Estimates for ideal, clean interfaces

## MgGeN2(100) covered by TiSi2(010) (Cmcm)
ML-estimated r2SCAN+rVV10 results
remark: this method failed a lab check: work of separation
work of separation: 2.3 J/m^2

## I4/m Hf5Te4(110) on P6/mmm SrAg5(11-21)
ML-estimated r2SCAN+rVV10 results
work of separation: 1.35 J/m^2

## Ti5Si4(001) covered by Ta4N5(001)
ML-estimated r2SCAN+rVV10 results
work of separation: 3.12 J/m^2

## CaS(100) covered by Na(110)
ML-estimated r2SCAN+rVV10 results
remark: this method failed a lab check: work of separation
work of separation: 0.28 J/m^2